crystal  space group  system  functional  close anti-site pair energy [eV]
Ga3Zn5  I4/mcm, No. 140  Ga–Zn exchange defect, charge: 0  ML-r2SCAN meta-GGA  0.09